ML estimates for possibly hypothetical materials (not calculations)

(2 0 1) LaCa₃Si₈ surface in #115 by an ML model of the study of adsorption in HSE06 (starting from r2SCAN's structures) => HSE06-calculated nitrogen adsorption energy ΔE_N -0.75 eV
stannite SnBeCu₂S₄, copper vacancy, optimal growth conditions for forming the defect by ML-r2SCAN with HSE06 band edges (remark: further charges may be stable) => defect formation energy with E_F halfway between the VBM and CBM 0.44 eV
NbAu₂CuSe₄ in #111 by ML-r2SCAN+rVV10 => bulk modulus 38.7 GPa
WSc₂O₆ in #136, neutral tungsten vacancy, W-rich regime by ML-DFT (r2SCAN) => formation enthalpy 15.85 eV